Predictions of a model fitted to DFT for possibly hypothetical materials (not calculations).

According to ML-DFT (r2SCAN), Mg3Al4Ir3 in Pbcm, No. 57 (remark: probably metallic, and in good metals electrons carry most of the heat) has a minimum lattice thermal conductivity κ_min of 0.94 W/(m·K).

At the ML-DFT (r2SCAN) level, Ta4TiIr15Pd3 in R3, No. 146 (remark: probably metallic, and in good metals electrons carry most of the heat) shows a minimum lattice thermal conductivity κ_min of 1.00 W/(m·K).

At the ML-DFT (r2SCAN) level, CsBa2P5O15 in Pc shows a minimum lattice thermal conductivity κ_min of 0.762 W/(m·K).

According to ML-DFT (r2SCAN), Y2PtGa3 in Cm (remark: probably metallic, and in good metals electrons carry most of the heat) has a minimum lattice thermal conductivity κ_min of 0.734 W/(m·K).

At the ML-r2SCAN+rVV10 level, C11H12CoP2Nb4 in P-1 shows a minimum lattice thermal conductivity κ_min of 1.14 W/(m·K).

According to ML-r2SCAN+rVV10, Sb8AsPt2Se2S9 in Pmmm (remark: probably metallic, and in good metals electrons carry most of the heat) has a minimum lattice thermal conductivity κ_min of 0.472 W/(m·K).

At the ML-DFT (r2SCAN) level, Sr7In2Sn3Ir in Cmcm, No. 63 (remark: probably metallic, and in good metals electrons carry most of the heat) shows a minimum lattice thermal conductivity κ_min of 0.394 W/(m·K).

According to ML-DFT (r2SCAN), MoMnZr6 in P4/mmm, No. 123 (remark: probably metallic, and in good metals electrons carry most of the heat) has a minimum lattice thermal conductivity κ_min of 0.674 W/(m·K).